| compound | method | remark | effective work function [eV] |
|---|---|---|---|
| crystalline Ta3Ni on amorphous HfO2 | ML-DFT (r2SCAN) | a learned potential made the glass; this method failed a lab check | 3.82 |
| Ru3Re gate on HfO2 | ML-DFT (r2SCAN) | a learned potential made the glass; this method failed a lab check | 4.30 |
| crystalline PtRe gate on HfO2, interfacial oxygen 2 nm⁻² | ML-DFT (r2SCAN) | a learned potential made the glass; this method failed a lab check | 5.00 |
| MnW gate on ZrO2, interfacial oxygen 4.5 nm⁻² | ML-DFT (r2SCAN) | a learned potential made the glass; this method failed a lab check | 4.30 |